These calculated values have been blurred a little, so none is exact

With approximate HSE06, we obtain for the C_O-Sr_Hf complex in polar orthorhombic HfO2 in Pca21 a transition level below conduction band (-2/-3) of 2.3 eV.
Calculations on Be on the B sublattice in the first coordination shell of an empty N lattice site in cubic BN with approximate HSE06 yield a CBM-referenced depth of ε(+2/+1) of 4.89 eV.
With approximate HSE06, we obtain for the V_O-V_Sn pair in rutile SnO2 in P42/mnm (remark: v_O–v_Sn can rearrange into a lower defect) a ε(-1/-2) measured down from the conduction band edge of 1.04 eV.
Calculations on a nearest-neighbor pair of La in place of one Hf atom and B at a Si site in HfSiO4 in I41/amd with approximate HSE06 yield a ε(0/-1) measured down from the conduction band edge of 5.9 eV.
With approximate HSE06, we obtain for a nearest-neighbor pair of Sn substituting for Si and a N_O substitution in α-quartz SiO2 (remark: the host may rearrange around N_O–Sn_Si(+2)) a charge transition level (+2/+1) below the conduction band minimum of 6.5 eV.
With approximate HSE06, we obtain for the nearest-neighbour configuration of a single Ge atom replacing Al and C occupying one O site in alpha-Al2O3 (remark: C_O–Ge_Al(+7) can rearrange into a lower defect; C_O–Ge_Al(+7) is lower with its parts further apart; C_O–Ge_Al(+7) may not be converged; C_O–Ge_Al(+5) may not be converged; the host may rearrange around C_O–Ge_Al(+7)) a E_C − ε(+7/+5) of 7.95 eV.
With approximate HSE06, we obtain for interstitial N in wurtzite AlN in P63mc a -1/-3 transition level relative to the CBM (downward) of 0.9 eV.
With approximate HSE06, we obtain for the nearest-neighbour configuration of O occupying one F site and substitutional O on the F site in fluorite CaF2 a depth of the +2/+1 level below the CBM of 7.59 eV.
With approximate HSE06, we obtain for C on N's site next to Mn on Ga's site in wurtzite GaN a ε(-1/-2) measured down from the conduction band edge of -0.03 eV.
Calculations on Mg on Zr's site next to interstitial F in monoclinic ZrO2 in P21/c with approximate HSE06 (remark: Mg_Zr–F_i(-1) can rearrange into a lower defect; Mg_Zr–F_i can rearrange into a lower defect) yield a distance of the -1/-3 level below the conduction band of 3.15 eV.
With approximate HSE06, we obtain for the Hf-on-In substitution adjacent to a single Ga vacancy in InGaZnO4 in P2/m (an ordered alloy) (remark: Hf_In–v_Ga can rearrange into a lower defect) a transition level below conduction band (-1/-2) of 1.88 eV.